Machine-learning estimates, not calculations

We ran surrogate HSE06 on the Be_Hf-K_i pair in monoclinic HfO2 (P21/c) and found that its charge-neutral pair binding energy is 5.63 eV.
When an Ag_Si substitution paired with a Li interstitial in diamond cubic Si (Fd-3m) is calculated with ML-predicted HSE06, the binding energy of the +1 complex is 0.42 eV.
When Br on C's site next to interstitial O in 4H-SiC (P63mc) is calculated with surrogate HSE06, the binding energy (positive if they attract) (Br_C(+1) + O_i(0) → Br_C–O_i(+1)) is 2.56 eV.
We ran ML-HSE06 on a complex of C at a Ga site and an extra, interstitial Ga atom in wurtzite GaN and found that its binding energy of the +1 complex is 3.98 eV.
When a complex of an extra, interstitial C atom and a N interstitial in α-Al2O3 (R-3c) is calculated with ML-HSE06, the binding energy (positive if they attract) (C_i(+4) + N_i(+2) → C_i–N_i(+6)) is -2.02 eV.